Surrogate-model predictions

Compound  Theory  Remark  Work of separation [J/m²]
CoSn₂ (100) (I4/mcm) grown on CsICl₂ (011̄2) (R3̄m)  ML-r²SCAN+rVV10  this method failed a lab check: work of separation  0.32
ZnIn₂Te₄ (100) (I4̄) grown on LiF (100) (Fm3̄m)  ML-r²SCAN+rVV10  -  0.13